At the ML-r²SCAN+rVV10 level, Sb2O3(100) covered by Ag(111) (remark: this method failed a lab check) shows a W_sep of 0.36 J/m².
According to ML-r²SCAN+rVV10, Sn-terminated Zr2SnC(0001) covered by Ir(111) (remark: this method failed a lab check) has a W_sep of 3.62 J/m².
According to ML-r²SCAN+rVV10, Rh(111) on V-ended VB2(0001) (aluminium diboride structure) (remark: this method failed a lab check) has a W_sep of 6.17 J/m².
At the ML-r²SCAN+rVV10 level, rutile-type GeO2(100) covered by Ta(110) (remark: this method failed a lab check) shows a W_sep of 3.90 J/m².
At the ML-r²SCAN+rVV10 level, Ti-terminated Ti3AlC2(0001) covered by Cu3Au(111) (remark: this method failed a lab check) shows a W_sep of 4.11 J/m².
According to ML-r²SCAN+rVV10, LiTaO3(11−20) covered by Ta(110) (remark: this method failed a lab check) has a W_sep of 2.55 J/m².
At the ML-r²SCAN+rVV10 level, HfC(001) covered by CuPd(110) (remark: this method failed a lab check) shows a W_sep of 2.85 J/m².
At the ML-r²SCAN+rVV10 level, Nb-terminated Nb2AlC(0001) covered by V(110) (remark: this method failed a lab check) shows a W_sep of 5.08 J/m².
At the ML-r²SCAN+rVV10 level, HfC(001) covered by TiN(001) (remark: this method failed a lab check) shows a W_sep of 1.37 J/m².
According to ML-r²SCAN+rVV10, Ta(110) on SnO2(110) (rutile structure) (remark: this method failed a lab check) has a W_sep of 3.52 J/m².
At the ML-r²SCAN+rVV10 level, 4H-type SiC(10−10) covered by Rh(111) (remark: this method failed a lab check) shows a W_sep of 3.77 J/m².
According to ML-r²SCAN+rVV10, Ti(0001) on MoC(10−10) (tungsten carbide structure) (remark: this method failed a lab check) has a W_sep of 6.19 J/m².
At the ML-r²SCAN+rVV10 level, NiAl(110) on Ga2O3(010) (β-gallia structure) (remark: this method failed a lab check) shows a W_sep of 2.10 J/m².
At the ML-r²SCAN+rVV10 level, TaB(101) covered by NiAl(110) (remark: this method failed a lab check) shows a W_sep of 3.60 J/m².
According to ML-r²SCAN+rVV10, MgTiO3(0001) covered by Rh(111) (remark: this method failed a lab check) has a W_sep of 0.97 J/m².
According to ML-r²SCAN+rVV10, Nb2O5(111) covered by Au(111) (remark: this method failed a lab check) has a W_sep of 0.55 J/m².
At the ML-r²SCAN+rVV10 level, SrO-terminated SrTiO3(001) covered by Ag(111) (remark: this method failed a lab check) shows a W_sep of 0.67 J/m².
At the ML-r²SCAN+rVV10 level, Al3Sc(111) on LiNbO3(11−20) (lithium niobate structure) (remark: this method failed a lab check) shows a W_sep of 1.39 J/m².
At the ML-r²SCAN+rVV10 level, YB-terminated YB2(11−21) covered by Y(0001) (remark: this method failed a lab check) shows a W_sep of 2.69 J/m².
According to ML-r²SCAN+rVV10, HfN(001) covered by Al(001) (remark: this method failed a lab check) has a W_sep of 2.12 J/m².
According to ML-r²SCAN+rVV10, Mo-terminated SrMoO3(001) covered by Pb(001) (remark: this method failed a lab check) has a W_sep of 0.91 J/m².
At the ML-r²SCAN+rVV10 level, LaOBr(001) covered by Sr(001) (remark: this method failed a lab check) shows a W_sep of 0.31 J/m².
According to ML-r²SCAN+rVV10, TiN(001) on BaWO4(001) (scheelite structure) (remark: this method failed a lab check) has a W_sep of 0.73 J/m².
According to ML-r²SCAN+rVV10, Ga(010) on VC(110) (rock salt structure) (remark: this method failed a lab check) has a W_sep of 3.05 J/m².